Approximate values from a learned model for known or invented materials (not calculations)

Within ML-r2SCAN+rVV10, hexagonal V2AlC(0001) on top of cubic SrTl(111), fit 2 is found to have a shortest distance across of 2.78 Å.
orthorhombic In4Se3(010) on top of tetragonal CaO2(001) was studied in ML-r2SCAN+rVV10, where its shortest distance across equals 2.39 Å.
antiperovskite Ti3AlC(110) on top of tetragonal CuInS2(110) was studied in ML-r2SCAN+rVV10, where its shortest distance across equals 2.33 Å.
olivine-type Ca2GeO4(010) on top of cubic TlBr(110) was studied in ML-r2SCAN+rVV10, where its shortest distance across equals 2.45 Å.
Within ML-r2SCAN+rVV10, tetragonal Zr3GeO8(001) on top of orthorhombic Y3Ge5(001) is found to have a shortest distance across of 2.06 Å.
B2 YAg(110) on top of X1-La2SiO5(10-1) was studied in ML-r2SCAN+rVV10, where its shortest distance across equals 2.23 Å.
Cmcm TiSi2(010) on P31c Si3N4(10-10) was studied in ML-r2SCAN+rVV10, where its shortest distance across equals 1.89 Å.
Within ML-r2SCAN+rVV10, Fm-3m Au(110) on Cmc21 SrBi2Ta2O9(110) is found to have a shortest distance across of 2.17 Å.
Fm-3m Ir(111) on Pnma LaCrO3(001) was studied in ML-r2SCAN+rVV10, where its shortest distance across equals 2.05 Å.
Within ML-r2SCAN+rVV10, hexagonal TaB2(10-12) on top of orthorhombic W2C(101) is found to have a shortest distance across of 2.07 Å.
413 MAX phase AlTi4N3(0001) on top of cubic CoGa(110), fit 2 was studied in ML-r2SCAN+rVV10, where its shortest distance across equals 2.43 Å.
Within ML-r2SCAN+rVV10, Cmcm Ta3N5(110) on R-3m Bi2GeTe4(0001) is found to have a shortest distance across of 2.99 Å.
orthorhombic perovskite NaMgF3(010) on top of pyrite-type RuSe2(100) was studied in ML-r2SCAN+rVV10, where its shortest distance across equals 2.64 Å.
Within ML-r2SCAN+rVV10, fcc Co(100) on top of trigonal CaSb2O6(11-20), fit 2 is found to have a shortest distance across of 1.88 Å.
Within ML-r2SCAN+rVV10, B2 YAg(110) on top of tetragonal Zr3GeO8(101) is found to have a shortest distance across of 2.16 Å.
Within ML-r2SCAN+rVV10, hcp Tl(0001) on top of tetragonal BaTiO3(110) is found to have a shortest distance across of 2.53 Å.
tetragonal NbO2(101) on top of cubic ScPdSb(110), fit 2 was studied in ML-r2SCAN+rVV10, where its shortest distance across equals 2.00 Å.
InSe(0001) (P63/mmc) on top of monoclinic BaBiO3(010) was studied in ML-r2SCAN+rVV10, where its shortest distance across equals 3.03 Å.
hexagonal PtSb(10-10) on top of monoclinic Lu2SiO5(10-1) was studied in ML-r2SCAN+rVV10, where its shortest distance across equals 2.20 Å.
hexagonal Re(10-10) on top of tetragonal SnO2(110) was studied in ML-r2SCAN+rVV10, where its shortest distance across equals 1.97 Å.
Within ML-r2SCAN+rVV10, tetragonal CuAlS2(101) on top of TiSi2(010) (Cmcm) is found to have a shortest distance across of 2.26 Å.
rhombohedral GaF3(10-14) on top of cubic C(111) was studied in ML-r2SCAN+rVV10, where its shortest distance across equals 1.51 Å.
β-MoTe2(001) on top of cubic AlSb(100) was studied in ML-r2SCAN+rVV10, where its shortest distance across equals 2.80 Å.
Within ML-r2SCAN+rVV10, orthorhombic Ca2Ge(100) on top of orthorhombic Sr2PdO3(001) is found to have a shortest distance across of 2.19 Å.